Estimated by a model fitted to DFT

We ran ML-hybrid DFT (HSE06) on Cl substituting for O complexed with an O-on-N antisite defect in Si$_2$N$_2$O (disilicon dinitride oxide) (space group Cmc2$_1$, orthorhombic) (remark: shallow levels aren't counted) and found that its (0/2-) defect level above the top of the valence band is 5.2 eV.
When Mg substituting for Ti complexed with Mn substituting for Ti in rutile (titanium(IV) oxide) is calculated with ML-predicted hybrid DFT (HSE06) (remark: shallow levels aren't counted), the (1+/0) defect level above the top of the valence band is 0.37 eV.
When the vacancy complexed with N in an interstitial position in diamond-cubic germanium is calculated with ML-hybrid DFT (HSE06) (remark: shallow levels aren't counted), the (1+/0) defect level above the top of the valence band is 0.04 eV.
We ran ML-estimated hybrid DFT (HSE06) on Fe on Al's site next to interstitial Fe in α-Al2O3 (space group R-3c) (remark: shallow levels aren't counted) and found that its (1+/0) defect level above the top of the valence band is 3.95 eV.
When Fe substituting for Hf complexed with Ti substituting for Hf in ordered Hf$_{0.5}$Zr$_{0.5}$O$_2$ (space group Pc, monoclinic) (chemically ordered alloy) is calculated with ML-predicted hybrid DFT (HSE06) (remark: shallow levels aren't counted), the (1-/2-) defect level above the top of the valence band is 3.27 eV.
When Ag substituting for Si complexed with Nb substituting for Si in α-quartz silicon(IV) oxide is calculated with ML-predicted hybrid DFT (HSE06) (remark: shallow levels aren't counted), the (2-/3-) defect level above the top of the valence band is 7.05 eV.
When C substituting for Hf complexed with F substituting for O in monoclinic hafnium(IV) oxide (space group P2$_1$/c, monoclinic) is calculated with surrogate hybrid DFT (HSE06) (remark: shallow levels aren't counted), the (2+/1+) defect level above the top of the valence band is 0.58 eV.
We ran ML-predicted hybrid DFT (HSE06) on Ag substituting for B complexed with Be substituting for B in h-boron nitride (space group P6$_3$/mmc, hexagonal) (remark: shallow levels aren't counted) and found that its (0/1-) defect level above the top of the valence band is 1.52 eV.
When Sn substituting for Ge complexed with Te substituting for O in rutile germanium(IV) oxide (space group P4$_2$/mnm, tetragonal) is calculated with ML-estimated hybrid DFT (HSE06) (remark: shallow levels aren't counted), the (4+/2+) defect level above the top of the valence band is 0.51 eV.
When I substituting for O complexed with Sc substituting for Zr in monoclinic zirconium(IV) oxide (space group P2$_1$/c, monoclinic) is calculated with surrogate hybrid DFT (HSE06) (remark: shallow levels aren't counted), the (2+/0) defect level above the top of the valence band is 1.07 eV.
We ran ML-estimated hybrid DFT (HSE06) on Ge substituting for Ga complexed with an O-on-Ga antisite defect in β-gallium sesquioxide (space group C2/m, monoclinic) (remark: shallow levels aren't counted) and found that its (3+/2+) defect level above the top of the valence band is 0.64 eV.
We ran ML-estimated hybrid DFT (HSE06) on Y substituting for Mo complexed with O in an interstitial position in 2H-moly disulfide (remark: shallow levels aren't counted) and found that its (1-/2-) defect level above the top of the valence band is 0.8 eV.
When a substitutional Al dopant complexed with a substitutional Ga dopant in diamond cubic elemental silicon (space group Fd$\bar{3}$m, cubic) is calculated with surrogate hybrid DFT (HSE06) (remark: shallow levels aren't counted), the (0/1-) defect level above the top of the valence band is 0.41 eV.
When Hf substituting for Ga complexed with Cu in an interstitial position in wurtzite gallium mononitride is calculated with surrogate hybrid DFT (HSE06) (remark: shallow levels aren't counted), the (2+/0) defect level above the top of the valence band is 2.5 eV.